| Crystal | Symmetry | Theory | Remark | Result |
|---|---|---|---|---|
| IrGaGe4 | I41/amd | ML-r²SCAN | - | average sound speed v_avg 2.2 km s⁻¹ |
| Ru₄SrBa₃O₁₂ | Pnma | ML-r²SCAN | - | maximum plasma energy ħω_p 2.0 eV |
| Os₂Na₄Rb₃K₃O₁₂ | P1 | ML-r²SCAN+U+rVV10 | - | predicted direct band gap 0.4 eV |
| Rh₂RuIrTa₂Mg₂ | Cm | ML-r²SCAN | - | Young's modulus E 244 GPa |
| SrZn3GeN4 | I41/a | ML-r²SCAN | - | energy separation between the two highest valence bands 0.00 eV |
| Ag₁₄CuMnLa₅Ca | P4/mmm | ML-r²SCAN | - | mass density 7.9 g/cc |
| Ir₂WSrSiAs | Pmn2₁ | ML-r²SCAN+rVV10 | - | μ_0M_s 0.02 T |
| AlThSi₂ | P-6m2 | ML-r²SCAN | - | θ_Debye 318 K |
| HfSrN₂ | R-3m | ML-r²SCAN | - | energy separation between the two highest valence bands 0.00 eV |
| amorphous Sn64Zn19Hf17 oxide | - | ML-r²SCAN with HSE06's shift | a learned potential made the glass; this method failed a lab check | n(633 nm) 2.06 |
| TiGa₂Y₃Se₈ | R-3m | ML-r²SCAN | - | lattice vibrational free energy at 298 K -34 meV atom⁻¹ |
| Y₃Rh₃Ge₂Sn | Amm2 | ML-r²SCAN | - | imaginary dielectric function ε_2(633 nm) 15 |